Approximate values from a learned model for known or invented materials (not calculations)

Crystal & Space group & Case & Theory & Remark & Result \\
\hline
Ge$_2$IrZr$_6$ & P-62m & - & ML-r2SCAN & - & predicted energy gap 0.00 eV \\
In0.0625Al0.9375As0.75Sb0.25/Al0.5625Ga0.4375As0.375Sb0.625 on InP(001) & - & - & ML-HSE06 + spin-orbit coupling & this method failed a lab check & valence band offset of In$_{0.0625}$Al$_{0.9375}$As$_{0.75}$Sb$_{0.25}$ with respect to Al$_{0.5625}$Ga$_{0.4375}$As$_{0.375}$Sb$_{0.625}$ -0.48 eV \\
AsP$_4$Sr$_6$ & I4/mmm & - & ML-r2SCAN & - & G 23.7 GPa \\
BeAu/Ge(001) Schottky junction & - & - & ML-r2SCAN & - & specific interfacial energy 0.88 J/m² \\
Cs$_{12}$Cu$_3$Ga$_3$S$_8$Te$_4$ & C2/c & T = 300 K & ML-r²SCAN+rVV10 & - & κ$_{lat}$ without phonon-isotope scattering 0.33 W/(m K) \\
film of orthorhombic Ni$_2$Si(001) on HfO$_2$(001) (Pbca), fit 2 & - & - & ML-r²SCAN+rVV10 with HSE06 band edges & this method failed a lab check & electron injection barrier 1.46 eV \\
AlTaTe$_4$ & C2/m & - & ML-HSE06 & - & formation enthalpy -0.41 eV atom⁻¹ \\
AlLaS$_4$Sr & P2$_1$/m & - & ML-r2SCAN & - & hole eff. mass 0.74 mₑ \\
Fddd Sc2Te3(001) on Fm-3m Li2Se(110) & - & - & ML-r²SCAN+rVV10 & this method failed a lab check & work of separation W$_{sep}$ 0.68 J/m² \\
Co$_3$SnY$_2$ (010) & Imm2 & - & ML-RPBE & - & ΔE_N (RPBE) -1.14 eV \\
Cd$_2$Mg$_2$S$_3$Te & Pmn2$_1$ & - & ML-r2SCAN & - & hole eff. mass 0.97 mₑ \\
PrWN3 & Pca21 & - & ML-HSE06 & 4f levels left out & predicted energy gap 1.73 eV \\